Be(0001) on TaB(101) (CrB structure) by ML-r²SCAN+rVV10 (remark: this method failed a lab check) -> work of separation W_sep 3.7 J m⁻²
film of Ir(001) on NaCl(001) by ML-r²SCAN+rVV10 (remark: this method failed a lab check) -> work of separation W_sep 0.6 J m⁻²